Calculated results with some random noise added

| Crystal | Space group | Case | Method | Remark | Result |
|---|---|---|---|---|---|
| zinc-blende InP | F-43m | O on P's site next to a vacancy of In | approximate HSE | O_P–v_In can rearrange into a lower defect | transition level above valence band (-1/-2) 0.89 eV |
| TiN | - | C_i migration | approximate r²SCAN | - | migration barrier (in all three dimensions) 1.51 eV |
| MgO | - | (Al_Mg–Ti_Mg) defect complex | approximate HSE | - | binding energy (positive if they attract) (Al_Mg(+1) + Ti_Mg(+1) → Al_Mg–Ti_Mg(+2)) 0.34 eV |
| monoclinic HfO2 | P21/c | N on O's site next to interstitial F | approximate HSE | N_O–F_i(+2) can rearrange into a lower defect; the host may rearrange around N_O–F_i(+2); N_O–F_i can rearrange into a lower defect; the host may rearrange around F_i(0); F_i can rearrange into a lower defect | binding energy (positive if they attract) (N_O(+2) + F_i(0) → N_O–F_i(+2)) 2.34 eV |
| ZnO | - | (Ag_Zn–V_Zn) defect complex | approximate HSE | - | binding energy (positive if they attract) (Ag_Zn(0) + v_Zn(+1) → Ag_Zn–v_Zn(+1)) 0.39 eV |
| CdTe | F-43m | Be migration by the vacancy mechanism, zinc-blende, on Cd's site, paired with a vacancy of Cd, charge -2 | approximate HSE | The lowest form's or the saddle's largest moves, in the smaller cell and then in HSE06, add up to over 0.8 Å, so HSE06's value is less sure | migration barrier (in all three dimensions) 1.45 eV |
| α-quartz SiO2 | - | (N_O–F_i) defect complex | approximate HSE | N_O–F_i can rearrange into a lower defect; F_i can rearrange into a lower defect | binding energy (positive if they attract) (N_O(+1) + F_i(0) → N_O–F_i(+1)) 3.23 eV |
| α-Al2O3 | R-3c | (F_O–V_Al) defect complex | approximate HSE | - | transition level above valence band (0/-1) 1.27 eV |